{"formula": "Sc4GeC2S", "sg": "P-6m2", "xc": "ML-r2SCAN meta-GGA", "shear elastic modulus [GPa]": 85}
{"formula": "(100)-oriented PbCu5Pt2O12 surface", "sg": "Pn-3", "xc": "ML-RPBE", "DFT-RPBE adsorption energy E_ads of O [eV]": 2.72}
{"formula": "triclinic In4Sn3O12 (100) covered by cubic LaNi2 (110)", "xc": "ML-r2SCAN+rVV10 with HSE06 band edges", "remark": "this method failed a lab check", "electron injection barrier [eV]": -0.74}
{"formula": "(112)-oriented Hf5Ru4In surface", "sg": "P4/mmm", "xc": "ML-RPBE", "DFT-RPBE adsorption energy E_ads of N [eV]": -1.73}
{"formula": "(10-1)-oriented CsCo3O6 surface", "sg": "C2/m", "xc": "an ML model of the study of adsorption in HSE06 (starting from r2SCAN's structures)", "E_ads of HCOO (HSE06) [eV]": -0.80}
{"formula": "YSc3O6", "sg": "P21/m", "case": "F at the O position, at the allowed chemical potentials that minimize its formation energy", "xc": "ML-r2SCAN with HSE06 band edges", "remark": "further charges may be stable", "energy of defect formation with the Fermi level at the gap centre [eV]": -1.93}
{"formula": "Ti0.9Sc0.1O1.95/3C-SiC", "xc": "ML-r2SCAN with hybrid band edges", "remark": "a learned potential made the glass; this method failed a lab check", "electron injection barrier [eV]": 0.81}
{"formula": "Ni2RhSb6", "sg": "P-31m", "case": "(10-11) surface", "xc": "ML-r2SCAN meta-GGA", "work function [eV]": 4.60}
{"formula": "(101)-oriented VSBr surface", "sg": "C2/m", "xc": "ML-r2SCAN+rVV10", "surface energy γ [J/m²]": 0.25}
{"formula": "AuSbSe", "sg": "Pc", "xc": "ML-r2SCAN meta-GGA", "shear elastic modulus [GPa]": 14.0}
{"formula": "Ca6Cu6BiSbP4", "sg": "P-6", "case": "one copper and one antimony atom with their lattice sites swapped, charge: 0", "xc": "ML-r2SCAN meta-GGA", "formation energy of a close antisite pair [eV]": 2.20}
{"formula": "GaSb0.25As0.75/Al0.9375In0.0625As heterojunction, coherently strained to (110)-oriented GaAs", "xc": "ML-HSE06+SOC", "remark": "this method failed a lab check", "conduction band discontinuity ΔEc (positive if higher in the second layer) [eV]": 0.01}
{"formula": "F-43m BP(110) on Fm-3m CaS(100), fit 2", "xc": "ML-r2SCAN+rVV10 with HSE06 band edges", "valence band discontinuity ΔEv (positive if higher in the film) [eV]": 0.54}
{"formula": "FeTi2O2(SbO4)2", "sg": "P21/c", "case": "Fe and Ti on each other's sites, charge: 0", "xc": "ML-r2SCAN+U", "formation energy of a close antisite pair [eV]": 0.47}
{"formula": "Y2RuPt3Au13", "sg": "P-1", "xc": "ML-r2SCAN meta-GGA", "plasma frequency [eV]": 3.62}
{"formula": "Y2AgAsS5", "sg": "Cmc21", "xc": "ML-r2SCAN meta-GGA", "hole effective mass mh* [m₀]": 0.64}